{"compound": "Co1 Mg1 Pt1 Sc1", "space_group": "F-43m", "system": "(110) face", "method": "ML-DFT-r2SCAN", "adsorption energy of O by r2SCAN [eV]": -2.22}
{"compound": "Mg2Rh6N", "space_group": "Fm-3m", "system": "(111) surface", "method": "an ML model of the study of adsorption in HSE06+D4 (starting from r²SCAN's structures)", "adsorption energy of NH3 by HSE06+D4 [eV]": -1.23}
{"compound": "C2 Te1 Y4", "space_group": "Ia-3d", "system": "(110) face", "method": "ML-DFT-r2SCAN", "adsorption energy of H by r2SCAN [eV]": -1.21}
{"compound": "Be3 Co1 O4", "space_group": "I-42m", "system": "(102) face", "method": "ML-RPBE", "adsorption energy of O by RPBE [eV]": 1.77}
{"compound": "S19 Sm10", "space_group": "P42/n", "system": "(001) face", "method": "an ML model of the study of adsorption in HSE06 (starting from r²SCAN's structures)", "adsorption energy of H2O by HSE06 [eV]": -0.72}
{"compound": "Ag9 Cu3 La14 Nb7", "space_group": "R3m", "system": "(11-20) face", "method": "ML-RPBE", "adsorption energy of CO by RPBE [eV]": -2.42}
{"compound": "CuHgMn2O6", "space_group": "P-1", "system": "(1-12) surface", "method": "an ML model of the study of adsorption in HSE06+D4 (starting from r²SCAN's structures)", "adsorption energy of OH by HSE06+D4 [eV]": 1.06}
{"compound": "Ge4 V3 Zn4", "space_group": "Immm", "system": "(101) face", "method": "ML-RPBE", "adsorption energy of H by RPBE [eV]": -0.24}
{"compound": "Au2 Cu1", "space_group": "Cmcm", "system": "(010) face", "method": "ML-RPBE", "adsorption energy of O by RPBE [eV]": 2.42}
{"compound": "N2 Nb1 Ta1", "space_group": "R-3m", "system": "(10-14) face", "method": "ML-RPBE", "adsorption energy of N by RPBE [eV]": -0.13}
{"compound": "Po1 Si1", "space_group": "R3m", "system": "(11-20) face", "method": "ML-DFT-r2SCAN", "adsorption energy of H by r2SCAN [eV]": 0.02}
{"compound": "Ba2 Bi1 Pt4 Sn3", "space_group": "P-4m2", "system": "(201) face", "method": "ML-RPBE", "adsorption energy of N by RPBE [eV]": 1.21}
{"compound": "As3 Bi2 Se3 Te4 Y1", "space_group": "P4/mmm", "system": "(100) face", "method": "ML-RPBE", "adsorption energy of OH by RPBE [eV]": 0.21}
{"compound": "Si8 V11", "space_group": "Pnma", "system": "(100) face", "method": "ML-BEEF-vdW, on RPBE's structures", "adsorption energy of OH by BEEF-vdW [eV]": -1.59}
{"compound": "B1 Fe3 Mn1 Y1", "space_group": "P6/mmm", "system": "(20-23) face", "method": "ML-DFT-r2SCAN", "adsorption energy of O by r2SCAN [eV]": -2.42}
{"compound": "Ge1 O3 Zn1", "space_group": "C2/m", "system": "(100) face", "method": "an ML model of the study of adsorption in HSE06 (starting from r²SCAN's structures)", "adsorption energy of F by HSE06 [eV]": 2.68}
{"compound": "FeGaGe", "space_group": "Fmmm", "system": "(001) surface", "method": "ML-DFT-r2SCAN", "adsorption energy of H by r2SCAN [eV]": -0.33}
{"compound": "B2 Fr1 Ir2", "space_group": "I4/mmm", "system": "(001) face", "method": "ML-DFT-r2SCAN", "adsorption energy of O by r2SCAN [eV]": 0.26}
{"compound": "C1 Co1 Sm1", "space_group": "Pnma", "system": "(101) face", "method": "an ML model of the study of adsorption in HSE06+D4 (starting from r²SCAN's structures)", "adsorption energy of C by HSE06+D4 [eV]": 1.98}
{"compound": "Sn1 Ta1 Zr1", "space_group": "P4/nmm", "system": "(001) face", "method": "an ML model of the study of adsorption in HSE06+D4 (starting from r²SCAN+rVV10's structures)", "adsorption energy of S by HSE06+D4 [eV]": -1.82}
{"compound": "Ba3ThAs2Se2", "space_group": "Cmmm", "system": "(021) surface", "method": "ML-RPBE", "adsorption energy of N by RPBE [eV]": 0.72}
{"compound": "Pd6GaTe", "space_group": "P4/mmm", "system": "(101) surface", "method": "ML-DFT-r2SCAN", "adsorption energy of CO by r2SCAN [eV]": -1.88}
{"compound": "Ti3MoGa4", "space_group": "Imm2", "system": "(010) surface", "method": "ML-RPBE", "adsorption energy of N by RPBE [eV]": -1.35}
{"compound": "LaCu3O6", "space_group": "C2/m", "system": "(31-1) surface", "method": "an ML model of the study of adsorption in HSE06+D4 (starting from r²SCAN+rVV10's structures)", "adsorption energy of CO by HSE06+D4 [eV]": -0.92}
{"compound": "Ge5 S1 Se4", "space_group": "C2/m", "system": "(001) face", "method": "ML-RPBE", "adsorption energy of H by RPBE [eV]": 0.79}
{"compound": "Ag3 Sr1 Te4", "space_group": "Pm-3m", "system": "(100) face", "method": "ML-RPBE", "adsorption energy of H by RPBE [eV]": 0.32}
{"compound": "C6 Mn1 Ti12", "space_group": "R-3", "system": "(2-1-16) face", "method": "ML-RPBE", "adsorption energy of OH by RPBE [eV]": -2.31}
{"compound": "Ni6 Y3 Zn2", "space_group": "Im-3m", "system": "(110) face", "method": "ML-DFT-r2SCAN", "adsorption energy of CO by r2SCAN [eV]": -2.64}
{"compound": "Cd1 S1 Se1 Zn1", "space_group": "P3m1", "system": "(11-20) face", "method": "an ML model of the study of adsorption in HSE06 (starting from r²SCAN+rVV10's structures)", "adsorption energy of S by HSE06 [eV]": 0.98}
{"compound": "N1 S2 Zr8", "space_group": "C2/m", "system": "(010) face", "method": "ML-RPBE", "adsorption energy of C by RPBE [eV]": 0.42}
{"compound": "Al1 Ge3 Ni12", "space_group": "P4/mmm", "system": "(112) face", "method": "ML-RPBE", "adsorption energy of H by RPBE [eV]": -0.76}
{"compound": "Ba8 Cu1 Pt3", "space_group": "R-3m", "system": "(11-26) face", "method": "ML-RPBE", "adsorption energy of N by RPBE [eV]": -0.13}